* Ag2Al2Se3S (space group C2), interstitial Cl: an ML model of the study of a defect (r2SCAN, against HSE06's band edges) (remark: further charges may be stable) energy of formation of the defect with the Fermi energy at the gap centre, in the growth limit that favours it 2.13 eV
* Nb2S9 (space group P-1), Cl on S's site: ML-r2SCAN+rVV10 with HSE06 band edges (remark: further charges may be stable) (0/+1) defect level above the top of the valence band 0.13 eV
* Ag2CdGeSe2S2 (space group Fmm2): ML-DFT (r2SCAN) hole eff. mass 0.69 m0
* SrTiSiO$_{5}$ (space group C2/c, #15), interstitial H atom, in the growth that favours it most: ML-r2SCAN with HSE06 band edges (remark: further charges may be stable) defect formation enthalpy with the Fermi energy at midgap -0.26 eV